These notes report only estimates from a machine-learned model of what the named methods would give, not calculations or measurements. Some random noise has been added.

Evaluating the relaxed work of separation for RuO2(100) (rutile structure) coated with Pt(001), with H at 2/3 monolayer coverage at the boundary (remark: this method has passed no lab check, and failed one on pairs that react) with ML-estimated r2SCAN+rVV10 gives about 1.3 J/m².
The entry for a pair of adjacent defects in silicon comprising a single Mn interstitial and a single Na atom replacing Si records the ML-estimated HSE06 neutral complex binding energy as 2.3 eV.
Next is a defect pair in Ga2O3 with the Hf_i defect next to the Ge_Ga substitutional defect, where ML-estimated HSE06 puts the pair binding energy (energy of the isolated neutral defects minus that of the neutral pair) at 0.20 eV.
The value we adopt for the ML-estimated r2SCAN+rVV10 relaxed work of separation (cost per unit area of detaching the film, with the impurity on the more favourable face) of NiAl(110) on VSi-ended A15-type V3Si(001) with 1.2e15 O atoms per square centimetre where the two meet (remark: this method has passed no lab check, and failed one on pairs that react) is 1.48 J/m².
Result for the defect in Si (Fd-3m) made by adding interstitial N to a complex of one vacancy and three Al on adjoining lattice sites, ML-estimated HSE06 level, interstitial trapping energy (energy before capture minus energy after, neutral charge states throughout): 5.1 eV.
With the ML-estimated HSE06 functional, the complex binding energy (sum of the two neutral formation energies minus that of the neutral pair) for an interstitial Fe atom with As at a site normally held by O as its nearest neighbour in polar orthorhombic HfO2 works out to 3.50 eV.
Checked the ML-estimated r2SCAN relaxed work of separation for Re(0001)/anti-anatase-type Mo2N(001) with B at 0.87 monolayer coverage between film and substrate (remark: not checked against measurements) and got 3.50 J/m².
The ML-estimated r2SCAN number for the segregation energy per atom (most stable interface position minus a position inside the semiconductor) of the amorphous Y0.8Al0.2O1.5/Si(001) heterointerface hosting one Zn atom in place of a host Si atom (remark: an idealized interface; a learned potential made the glass) is -0.2 eV.
For SiGe, ordered as zinc blende (the real alloy is random) with the Sc_Ge substitutional defect sitting right next to N substituting for Si, the ML-estimated HSE06 defect binding energy (pair and separate parts all uncharged, positive means bound) is 2.85 eV.
Within the ML-estimated r2SCAN approximation, the relaxed film-substrate work of separation for the Ag(111)/baddeleyite-type HfO2(111) junction incorporating 8.2e14 atoms/cm² of S (remark: not checked against measurements) takes the value 0.07 J/m².
With ML-estimated HSE06, the pair binding strength (energy by which the neutral pair lies below its separate neutral constituents) for silicon containing Cu at a site normally held by Si and a single Ni atom replacing Si as nearest neighbours is about 0.6 eV.
The ML-estimated HSE06 functional places the binding energy (separated minus paired, all defects neutral) for Ta substituting for Zn immediately neighbouring a single S interstitial in ZnS at about 3.6 eV.
The neutral-pair binding energy (positive when the pair is more stable than its separate neutral parts) that ML-estimated HSE06 assigns to the S_O substitutional defect adjacent to Si occupying one Y site in Y2O3 is 0.9 eV.
In the case of the C interstitial attached to a dopant-vacancy complex of composition C2V in silicon (remark: all defects neutral), the binding energy of the added interstitial from ML-estimated HSE06 is 3.3 eV.
For the work of separation (relaxed, with the impurity staying on whichever surface gives the lower energy) for the W(110)/Co2Si-type Ni2Si(210) stack with 2.4 B atoms per square nanometre between the layers (remark: not checked against measurements), the ML-estimated r2SCAN value is about 3.9 J/m2.
